Cr6B8W7 [R-3m] was studied in ML-DFT (r2SCAN), where its vibrational free energy (100 K) equals 64.6 meV/atom. SrZnTe₂ [R3m] (for T = 300 K) was studied in ML-r²SCAN+rVV10, where its median speed (heat carriers) equals 1.56 km/s. Within ML-r²SCAN+rVV10, K₂Y₂Te₂S₃ [C2] is found to have a vibrational free energy (1000 K) of -438 meV/atom. Within ML-DFT (r2SCAN), Ba₅Y₁₅Sc₁₂Se₃₂ [Immm] is found to have a Young's modulus of 98 GPa.